Within an ML model of a learned potential, amorphous Ge24Si6Se70 (at.%) is found to have a density of 3.71 g/cm³.

Within an ML model of a learned potential, amorphous S15Ge24Te61 is found to have a density of 4.92 g/cm³.

amorphous Ge73Mg27 oxide was studied in an ML model of a learned potential, where its density equals 3.43 g/cm³.

Within an ML model of a learned potential, amorphous Si13Te80S7 (at.%) is found to have a density of 5.03 g/cm³.